Calculated results with some random noise added

approximate HSE06 gives As at a C site next to a S_C substitution in diamond (C) (remark: As_C–S_C(+1) has rearranged away from the named sites; the host may rearrange around As_C–S_C(+1)) a distance of the +2/+1 level below the conduction band of 4.11 eV.
approximate HSE06 gives the interstitial Pd atom in charge state 0 in ZnS (zinc-blende) a long-range migration barrier (in all three dimensions) of 0.15 eV.
approximate HSE06 gives the C-on-O substitution and substitutional S on the O site side by side in monoclinic Ga2O3 a depth of the +2/0 level below the CBM of 1.94 eV.
approximate HSE06 predicts that the C_As-Se_As complex in zinc-blende GaAs [F-43m] has an energy lowering upon pairing, C_As(-1) + Se_As(+1) → C_As–Se_As(0) of 0.41 eV.
approximate r2SCAN gives He on interstitial sites in fcc Ag a kinetic barrier to long-range diffusion (in all three dimensions) of 0.61 eV.
approximate HSE06 predicts that the 1NN complex of an empty W lattice site with the N_S substitutional defect in tungstenite (WS2) [P63/mmc] has a charge transition level (0/-1) below the conduction band minimum of 1.75 eV.
approximate HSE06 gives the Sc_Si-F_i pair in 4H-SiC [P63mc] a binding energy associated with Sc_Si(0) + F_i(+1) → Sc_Si–F_i(+1) of 1.1 eV.
approximate HSE06 gives Mg occupying one Ti site immediately neighbouring Mg occupying one Ti site in tetragonal SrTiO3 (remark: sensitive to the host's soft mode; the perfect host can distort, which the reference lacks; the host may rearrange around Mg_Ti–Mg_Ti(-2)) a E_C − ε(-2/-4) of 2.7 eV.
approximate HSE06 gives the N_O-N_O pair in rutile SnO2 [P42/mnm] a binding energy (positive if they attract) (N_O(0) + N_O(+2) → N_O–N_O(+2)) of 2.6 eV.
approximate HSE06 gives the Li interstitial paired with Mg at a site normally held by Si at nearest-neighbour distance in α-quartz SiO2 a thermodynamic 0/-1 level above the valence band of 2.12 eV.
approximate HSE06 gives a carbon atom occupying a nitrogen site in hexagonal BN a 0/-1 charge-state transition energy above the VBM of 2.64 eV.
approximate r2SCAN predicts that interstitial As with charge +3 in Y2O3 [Ia-3] (bixbyite) has a rate-limiting migration barrier (in all three dimensions) of 1.51 eV.
approximate HSE06 predicts that the nearest-neighbour pair of a vacancy on the O sublattice and Cu occupying one Zn site in wurtzite ZnO [P63mc] has a charge-neutral pair binding energy of 0.49 eV.
approximate HSE06 predicts that F migration by the interstitial mechanism in Al2O3 [R-3c] (corundum, charge +1) (remark: At the highest saddle the closed shell isn't the lowest electronic state) has a migration barrier (within the (0 0 1) plane) of 2.63 eV.
approximate HSE06 gives one Au atom in place of a host Si atom in the first coordination shell of one Ga atom in place of a host Si atom in silicon a transition level below conduction band (0/-1) of 0.26 eV.
approximate HSE06 predicts that the La-on-Zr substitution and the Sc_Hf substitutional defect side by side in HfZrO4 [Pc] (an ordered alloy) (remark: the host may rearrange around La_Zr–Sc_Hf(+1)) has a location of ε(+1/0) above the valence band edge of 0.79 eV.
approximate HSE06 predicts that a complex of Nb on the Hf site and the O vacancy in monoclinic HfO2 has a thermodynamic +2/+1 level above the valence band of 3.41 eV.
approximate r2SCAN predicts that N_i with charge +3 in In2O3 (bixbyite) has a long-range migration barrier (in all three dimensions) of 0.97 eV.
approximate r2SCAN predicts that the +2 state of Zr atom at an interstitial site in ZnSe [F-43m] (zinc-blende, unpaired electrons: 2) (remark: The search reached its limit of time before it had tried every likely hop, so a lower path is likelier than usual; If the spin changes on the way, to 0 unpaired electrons, the barrier in r2SCAN could be as low as 0.74 eV; If the spin changes on the way, to 0 unpaired electrons, the barrier in HSE06 could be as low as 0.90 eV) has an activation energy for migration (in all three dimensions) of 0.97 eV.
approximate HSE06 gives Y(La) diffusing via V(La), q = -3 in hexagonal La2O3 a migration enthalpy (within the (0 0 1) plane) of 1.91 eV.
approximate HSE06 gives a nearest-neighbor pair of a H interstitial and Al in place of one Sc atom in cubic Sc2O3 (remark: Al_Sc–H_i(-1) is lower with its parts further apart) a +1/-1 ionization level above the VBM of 4.06 eV.
approximate HSE06 gives Be on Al's site next to Sc on Al's site in wurtzite AlN a thermodynamic +1/0 level above the valence band of -0.16 eV.
approximate HSE06 gives the first-neighbour pair formed by Mg substituting for Zn and Li substituting for Zn in crystalline InGaZnO4, with Ga and Zn ordered in rows a binding energy for Li_Zn(-1) + Mg_Zn(0) → Li_Zn–Mg_Zn(-1) of -0.6 eV.
approximate HSE06 gives P in place of one Si atom next to the Si vacancy in hafnon, HfSiO4 (remark: P_Si–v_Si(-3) may not be converged; P_Si–v_Si can rearrange into a lower defect; v_Si(-4) may not be converged; v_Si can rearrange into a lower defect) a complex binding energy, P_Si(+1) + v_Si(-4) → P_Si–v_Si(-3) of 0.88 eV.
approximate HSE06 gives the nearest-neighbour configuration of Y occupying one Zr site and one F atom in an interstitial position in monoclinic ZrO2 [P21/c] (remark: Y_Zr–F_i(0) can rearrange into a lower defect; the host may rearrange around Y_Zr–F_i(0); Y_Zr–F_i can rearrange into a lower defect; the host may rearrange around F_i(0); F_i can rearrange into a lower defect) a binding energy (positive if they attract) (between neutral defects) of 2 eV.
approximate HSE06 predicts that a complex of substitutional boron on the beryllium sublattice and a V_Be vacancy in wurtzite BeO [P63mc] (remark: some electrons of B_Be–v_Be(-5) may be the host's own; B_Be–v_Be(-5) may not be converged) has a binding energy for B_Be(-3) + v_Be(-2) → B_Be–v_Be(-5) of -2.23 eV.
approximate HSE06 predicts that one Mn atom in place of a host Ga atom immediately neighbouring the N monovacancy in wurtzite GaN has an association energy for Mn_Ga(+1) + v_N(+1) → Mn_Ga–v_N(+2) of 0.21 eV.
approximate HSE06 gives Cu migration by the interstitial mechanism in CaF2 [Fm-3m] (fluorite-type, charge +2, unpaired electrons: 1) a migration enthalpy (in all three dimensions) of 1.63 eV.
approximate HSE06 predicts that a complex of O in place of one Se atom and P in place of one Se atom in 2H-WSe2 (remark: at or just beyond a band edge in HSE06) has an energy of the +1/0 transition below the conduction band bottom of 1.04 eV.
approximate HSE06 predicts that the 1NN complex of Cd at a site normally held by Ga with a vacancy on the P sublattice in zinc-blende GaP (remark: v_P can rearrange into a lower defect) has a neutral-state association energy of 2.81 eV.
approximate r2SCAN gives Mn_i(+1) in BAs [F-43m] (zinc-blende, unpaired electrons: 4) a migration energy (in all three dimensions) of 1.91 eV.
approximate r2SCAN gives diffusing Ru interstitials [+2] in TiO2 [I41/amd] (anatase) a migration barrier (in all three dimensions) of 1.64 eV.